We used a machine-learned model to estimate what the named method would give for every value below; these are not calculations or measurements. Some random noise has been added.

The predicted best-site segregation energy (interface minus semiconductor interior) for tellurium at a site normally held by Si at the interface of Ca on Si (111) (remark: an idealized interface), using ML-DFT-r2SCAN, is -1.4 eV.
When Mg (hcp) on SiGe (001) with the Se_Si substitutional defect at the interface (remark: an idealized interface) is treated with ML-DFT-r2SCAN, the interfacial segregation energy (energy at the preferred interface site, taking the semiconductor interior as zero) is about -4.3 eV.
The E_bind (neutral defects, positive if bound) obtained with ML-DFT-HSE06 for a complex of Se on the Ge site and the W interstitial in zinc-blende SiGe (ordered arrangement of the alloy atoms) is about 0.38 eV.
In the case of interstitial Au next to interstitial Mo in diamond-cubic Ge (Fd-3m), the binding energy (positive if they attract) (between neutral defects) from ML-DFT-HSE06 is 1.1 eV.
Result for the complex formed by interstitial vanadium and a substitutional Zr impurity at the Zn site in wurtzite ZnO (P6_3mc), ML-DFT-HSE06 level, binding energy (positive if they attract) (between neutral defects): about -0.6 eV.
Note on an interstitial B atom complexed with a substitutional Ta atom in diamond cubic silicon (Fd-3m): E_bind for neutral defects (positive if bound) with ML-DFT-HSE06 is about 2.5 eV.
The complex binding energy for neutral pair from neutral constituents (energy released on pairing) that ML-DFT-HSE06 assigns to Bi on Ce's site next to P on Ce's site in ceria (CeO2) is 2.99 eV.
The interfacial segregation energy (energy at the preferred interface site, taking the semiconductor interior as zero) obtained with ML-DFT-r2SCAN for germanium on a host lattice site placed at the Fe3Si (D03)-on-Si (111) interface (remark: an idealized interface) is about -0.4 eV.
If ML-DFT-HSE06 is used for F on O's site next to interstitial B in HfSiO4 (I41/amd), the resulting pair binding energy (positive if bound) for neutral pair from neutral constituents is -0.66 eV.
According to ML-DFT-HSE06, the Eb (energy cost of separating the pair) for neutral defects for a C–Cu defect pair (C_i–Cu_i) in alpha-quartz SiO2 (No. 154) equals 3.8 eV.
Based on ML-DFT-HSE06, the binding energy of the complex for neutral defects (> 0 is attractive) for the (Y(Si) + Mnᵢ) complex in diamond cubic silicon (Fd3̄m, no. 227) is estimated at 2.14 eV.
[ML-DFT-r2SCAN] The energy of segregation (dopant at the optimal interface site minus dopant in the semiconductor) for selenium substituting for Si at the interface of SiGe (110) with an overlayer of V3Si (A15) (remark: an idealized interface) is -2.35 eV.
Based on ML-DFT-HSE06, the association energy for neutral defects (isolated defects minus complex) for the V_Zr–Be_Si complex in zircon (ZrSiO4) is estimated at about -0.34 eV.
If you need the sequential binding energy (energy with which the preformed neutral cluster holds one further neutral interstitial) for the sodium interstitial attached to a dopant-vacancy complex of composition TeV in diamond-cubic Ge (Fd-3m, no. 227), ML-DFT-HSE06 gives 1.1 eV.
